ML-r²SCAN gives a-S0.56Ge0.28Te0.16 (remark: a learned potential made the glass) a total dielectric constant (electronic + ionic) of 8.0. ML-r²SCAN gives a-AlInGaOx (Al:In:Ga = 83:12:5) (remark: a learned potential made the glass) a total dielectric constant (electronic + ionic) of 9.6. ML-r²SCAN predicts that a-Sn0.4Ge0.31Te0.29 (remark: a learned potential made the glass) has a total dielectric constant (electronic + ionic) of 35.0. ML-r²SCAN gives a-Sn0.4Al0.24Zn0.22In0.14O1.59 (remark: a learned potential made the glass) a total dielectric constant (electronic + ionic) of 13.5. ML-r²SCAN predicts that amorphous Hf76Si24 oxynitride with 50% N (remark: a learned potential made the glass) has a total dielectric constant (electronic + ionic) of 19.9. ML-r²SCAN predicts that amorphous Bi53As24S14Te9 (remark: a learned potential made the glass) has a total dielectric constant (electronic + ionic) of 35.4. ML-r²SCAN predicts that a-Zr0.57Bi0.27Nb0.16O1.95 (remark: a learned potential made the glass) has a total dielectric constant (electronic + ionic) of 25.3. ML-r²SCAN predicts that a-Ta0.79Sn0.21Ox (remark: a learned potential made the glass) has a total dielectric constant (electronic + ionic) of 17.5.